Machine-learning estimates, not calculations

With estimated r2SCAN+rVV10, we obtain for an orthorhombic Ca3GeO(121)/rhombohedral MgAl2Se4(0001) stack a work of separation of 0.5 J/m².
Calculations on a hexagonal ZnS(10-10)/orthorhombic K2Se3(110) stack with estimated r2SCAN+rVV10 yield a work of separation of 0.4 J/m².